These calculated values have been blurred a little, so none is exact.

In the approximate r2SCAN meta-GGA description of H as an interstitial at the interface of Al0.25Ga0.75N on GaN(0001) (2.85×10¹⁴ per cm²), the change in the band discontinuities ΔEv and ΔEc (Al0.25Ga0.75N minus GaN) is -0.1 eV.
Density functional theory with approximate r²SCAN (Ansatz, on VASP's structure, k points: 4, spin orbit: False) puts the segregation energy relative to the bulk for Sn for Si in plane 1 (site 1, with 3 Ti, 2 Ge and 1 Si as neighbours) at a contact of amorphous Ti0.62(Si,Ge)0.38 on Si0.5Ge0.5, sample 3 at -0.40 eV.
Our approximate r2SCAN meta-GGA estimate of the highest transition state energy for dopant hopping for vacancy-mediated F diffusion on the O sublattice in rock salt MgO (No. 225, charge state +3) (remark: The guest and the vacancy have formal charges of one sign, so they may repel, and be kept together only by the definition) is 1.4 eV.
Note that the approximate HSE06 hybrid DFT binding energy (neutral pair from neutral constituents, positive if bound) for Vac(Al)-Be(Al) in B3 AlAs (remark: the host may rearrange around Be_Al–v_Al(0); Be_Al–v_Al can rearrange into a lower defect; v_Al can rearrange into a lower defect) is 1.34 eV.
The (0/+) level relative to the valence band maximum that approximate HSE06 hybrid DFT assigns to La on Zr's site next to interstitial H in monoclinic ZrO2 (P21/c) is 0.61 eV.
If approximate HSE06 + SOC is used for the ZnO–MgxZn1−xO (x = 0.1875) heterointerface (substrate: GaN(10−10)) (remark: this method failed a lab check: barrier for holes), the resulting ΔEv (ZnO relative to Mg0.1875Zn0.8125O) is about 0.05 eV.
With approximate r2SCAN meta-GGA, the ΔE (substituting for Si in Si atomic layer 2, relative to the main interface site) for N substituting for Ge or Si at the Si0.75Ge0.25/Si(001) heterointerface (1.69×10¹⁴ per cm²) (remark: another sort of site lies lower; the alloy is an ordered stand-in; a nearly equal site gives another shift) is about 0.08 eV.
